Estimated by a model fitted to DFT

With ML-predicted HSE06, we obtain for Sn on Hf's site next to interstitial C in monoclinic HfO2 (P21/c) a pair binding energy at total charge +1 of 0.34 eV.